Approximate values from a learned model for real and hypothetical materials (not calculations).

Q: What does ML-r2SCAN meta-GGA give for orthorhombic Lu-Rh-Ni compound LuRh4Ni4 in #61?
A: The interband contribution to ε_2 at 0.5 eV is 134.

Task: estimate the ML-r2SCAN meta-GGA result for Fe2Au4Zn9 in P-3m1.
Answer: interband contribution to ε_2 at 0.5 eV 88

Task: estimate the ML-r2SCAN meta-GGA result for monoclinic iridium oxide Ir5O4 in #14.
Answer: interband contribution to ε_2 at 0.5 eV 54

Q: What does ML-r2SCAN meta-GGA give for tetragonal Zr-Co-Ni compound ZrCoNi2 in #139?
A: The interband contribution to ε_2 at 0.5 eV is 25.4.

Q: What does ML-r2SCAN meta-GGA give for tetragonal Hf-Cr-Cu compound Hf3Cr2Cu in #123?
A: The interband contribution to ε_2 at 0.5 eV is 51.

Task: estimate the ML-r2SCAN meta-GGA result for Cr6RuSi in Pm-3.
Answer: interband contribution to ε_2 at 0.5 eV 72

Task: estimate the ML-r2SCAN meta-GGA result for monoclinic Ni-Cu-Zn compound NiCu3Zn2 in #12.
Answer: interband contribution to ε_2 at 0.5 eV 74

Q: What does ML-r2SCAN meta-GGA give for rhombohedral calcium silver aluminum arsenide CaAgAl4As2 in #166?
A: The interband contribution to ε_2 at 0.5 eV is 10.6.

Task: estimate the ML-r2SCAN meta-GGA result for tetragonal Hf-Pd-Al compound HfPd5Al4 in #123.
Answer: interband contribution to ε_2 at 0.5 eV 69

Q: What does ML-r2SCAN meta-GGA give for RhAg2Ni5 in I4/mmm?
A: The interband contribution to ε_2 at 0.5 eV is 100.

Task: estimate the ML-r2SCAN meta-GGA result for CaLa2PdPt2Sn3 in Amm2.
Answer: interband contribution to ε_2 at 0.5 eV 19.9

Q: What does ML-r2SCAN meta-GGA give for monoclinic Y2Ni9Ge14Ir5 in #12?
A: The interband contribution to ε_2 at 0.5 eV is 50.

Task: estimate the ML-r2SCAN meta-GGA result for monoclinic La-Zn-In compound La2Zn7In3 in #10.
Answer: interband contribution to ε_2 at 0.5 eV 61

Task: estimate the ML-r2SCAN meta-GGA result for orthorhombic Hf-Ti-Nb compound HfTiNb3 in #59.
Answer: interband contribution to ε_2 at 0.5 eV 137

Q: What does ML-r2SCAN meta-GGA give for orthorhombic Sr-Cu compound SrCu3 in #59?
A: The interband contribution to ε_2 at 0.5 eV is 63.

Task: estimate the ML-r2SCAN meta-GGA result for tetragonal gold zinc calcium antimonide Au7ZnCa2Sb2 in #139.
Answer: interband contribution to ε_2 at 0.5 eV 81

Task: estimate the ML-r2SCAN meta-GGA result for trigonal Sc2TaAs2Os3W2 in #164.
Answer: interband contribution to ε_2 at 0.5 eV 38.7

Q: What does ML-r2SCAN meta-GGA give for tetragonal Nb-Pt-Ni compound Nb2Pt9Ni in #123?
A: The interband contribution to ε_2 at 0.5 eV is 50.

Q: What does ML-r2SCAN meta-GGA give for rhombohedral Y8Te4PS3 in #166?
A: The interband contribution to ε_2 at 0.5 eV is 33.1.

Q: What does ML-r2SCAN meta-GGA give for tetragonal Sc-Ru-Rh compound Sc4RuRh in #123?
A: The interband contribution to ε_2 at 0.5 eV is 54.

Q: What does ML-r2SCAN meta-GGA give for orthorhombic Cd-Fe-Ni-Pt compound CdFe5Ni2Pt6 in #58?
A: The interband contribution to ε_2 at 0.5 eV is 59.

Q: What does ML-r2SCAN meta-GGA give for triclinic Ti-Ta-Ga-W compound Ti4Ta2Ga2W in #2?
A: The interband contribution to ε_2 at 0.5 eV is 78.

Q: What does ML-r2SCAN meta-GGA give for trigonal Ir-Mn compound Ir3Mn2 in #164?
A: The interband contribution to ε_2 at 0.5 eV is 103.

Q: What does ML-r2SCAN meta-GGA give for monoclinic manganese cobalt germanide MnCo6Ge in #8?
A: The interband contribution to ε_2 at 0.5 eV is 84.